1. Si–Mg–Zr–O–N glass (28.9 at.% Si, 5.5 at.% Mg, 5.1 at.% Zr, 33.8 at.% O and 26.6 at.% N): ML-r2SCAN (remark: a learned potential made the glass) static k value 9
2. amorphous Ta56Ti37Si7 oxide: ML-r2SCAN (remark: a learned potential made the glass) static k value 20